Estimates for ideal, clean interfaces

Formula	Method	Remark	Work of separation [J/m²]
Nb(110)/LaB₆(111) stack	ML-predicted r2SCAN+rVV10	this method has passed no lab check, and failed one on pairs that react	3.44
Ta₂Si(101) (I4/mcm) deposited on CuRhO₂(011̄2) (R3̄m)	ML-predicted r2SCAN+rVV10	this method failed a lab check: work of separation	3.22
Fddd InOF(100) on Fm-3m CdF2(110)	ML-predicted r2SCAN+rVV10	-	1.12
CaWO₄(101) (I4₁/a) deposited on Sr₂ZnN₂(110) (I4/mmm)	ML-predicted r2SCAN+rVV10	-	1.23
HfB₂(0001) (P6/mmm) deposited on RbO(013) (Immm)	ML-predicted r2SCAN+rVV10	this method failed a lab check: work of separation	0.56
LiC(101) (Immm) deposited on Ba₂Bi₂O₅(100) (P2₁/c)	ML-predicted r2SCAN+rVV10	-	0.48
Na(110) on C-ended Ti3AlC(001) (antiperovskite structure)	ML-predicted r2SCAN+rVV10	this method has passed no lab check, and failed one on pairs that react	0.94
GaP(110) (F4̄3m) deposited on AgAlTe₂(101) (I4̄2d)	ML-predicted r2SCAN+rVV10	-	0.59
Ni(110) (Fm3̄m) deposited on AgBr(111) (Fm3̄m)	ML-predicted r2SCAN+rVV10	this method failed a lab check: work of separation	1.65
Ni(111)/LaPO₄(010) stack	ML-predicted r2SCAN+rVV10	this method failed a lab check: a work of adhesion's change between two substrates	0.77
Zr(0001) (P6₃/mmc) deposited on TiSi₂(111) (Fddd)	ML-predicted r2SCAN+rVV10	-	3.46
NbSi₂(101̄0) (P6₂22) deposited on ZrRu(100) (Pm3̄m)	ML-predicted r2SCAN+rVV10	-	4.94
YCu₅(0001) (P6/mmm) deposited on YI₃(0001) (R3̄)	ML-predicted r2SCAN+rVV10	this method failed a lab check: work of separation	0.31
Nb₅Se₄(100) (I4/m) deposited on NbAu₂(101̄1) (P6/mmm)	ML-predicted r2SCAN+rVV10	-	1.44
Fm-3m LiBr(100) on Im-3 IrP3(100)	ML-predicted r2SCAN+rVV10	-	0.3
V(110) (Im3̄m) deposited on LuS(100) (Fm3̄m)	ML-predicted r2SCAN+rVV10	-	2.42